Machine-learning estimates, not calculations

Calculations on I4/mcm Ta$_{5}$Si$_{3}$(101) on P6$_{3}$/mmc AgCoO$_{2}$(0001) with ML-estimated r²SCAN+rVV10 (remark: this method failed a lab check: work of separation) yield a W$_{sep}$ of 3.27 J/m^2.
Calculations on Fd-3m YNi$_{2}$(100) on Pnma NiGe(001) with ML-estimated r²SCAN+rVV10 yield a W$_{sep}$ of 3.19 J/m^2.
With ML-estimated r²SCAN+rVV10, we obtain for Pm-3m YZn(100) on I4/mmm In(110) a W$_{sep}$ of 2.27 J/m^2.
Calculations on Mo(110) on an orthorhombic perovskite-structured CaSnO$_{3}$(001) substrate with ML-estimated r²SCAN+rVV10 (remark: this method failed a lab check: a work of adhesion's change between two substrates) yield a W$_{sep}$ of 3.47 J/m^2.